Machine-learning estimates, not calculations

At the ML-estimated r2SCAN+rVV10 level, cubic TiIr3(100) covered by tetragonal Zr5Te4(110) shows a work of separation of 2.69 J/m^2. According to ML-estimated r2SCAN+rVV10, Sb(0001)/YB-terminated YB2(11−21) (remark: this method has passed no lab check, and failed one on pairs that react) has a work of separation of 0.91 J/m^2. According to ML-estimated r2SCAN+rVV10, monoclinic Pd7Se2(001) covered by body-centered cubic K(110) has a work of separation of 1.46 J/m^2. At the ML-estimated r2SCAN+rVV10 level, trigonal CaI2(0001) covered by tetragonal TiAl3(001) (remark: this method failed a lab check: work of separation) shows a work of separation of 0.4 J/m^2.